Neural-network predictions for real and hypothetical materials (not first-principles results).

With ML-r²SCAN, we obtain for a neutral Se vacancy in Ag2CdGeSe4 (Pmn2_1, No. 31) a change in net magnetic moment per vacancy of 0.001 Bohr magnetons.
With ML-r2SCAN+rVV10, we obtain for Ga25Ag5Te8Se20S12 (P21) a K of 34 GPa.
With ML-r2SCAN+U, we obtain for GeRhNbO6 (P4_2nm, No. 102) a largest frequency gap in the phonon band structure of 35 cm⁻¹.
With ML-r2SCAN+rVV10, we obtain for NaIn5Se8 (P-42m, No. 111) (absolute temperature 300 K) a Λ_median of heat-carrying phonons of 22.5 nm.